Estimates from a network trained on simulations for real and hypothetical materials (not simulated directly)

formula & space group & functional & reflectance (450 nm) [%] \\
\hline
Zr6CoC & Amm2 & ML-r2SCAN meta-GGA & 50.9 \\
Rh₃Ag₆Zn₁₃Ti₂Zr₁₂Y₃ & Amm2, no. 38 & ML-r2SCAN meta-GGA & 51.9 \\
Sc3Ti9Si12Rh4 & Pnma & ML-r2SCAN meta-GGA & 47.4 \\
InAg₂Ba₂ & Cmmm, no. 65 & ML-r2SCAN meta-GGA & 48.5 \\